Values estimated by a neural network (not calculations).

[ML-r2SCAN meta-GGA] As3 Cd2 In3 Se3 Zn1 in R-3m: shear elastic modulus = 22 GPa
[ML-r2SCAN meta-GGA] Ba2MnAlN3 in P63mc: shear elastic modulus = 35 GPa